AsC3Sb14W2 [P63/mmc] was studied in ML-DFT (r2SCAN), where its colour CIELAB (L*) equals 80.

NiRhZn3 [P21/m] was studied in ML-DFT (r2SCAN), where its colour CIELAB (L*) equals 80.

La2Mn3Pd [Cm] was studied in ML-DFT (r2SCAN), where its colour CIELAB (L*) equals 79.

Hf4GaPN2 [P-6m2] was studied in ML-DFT (r2SCAN), where its colour CIELAB (L*) equals 78.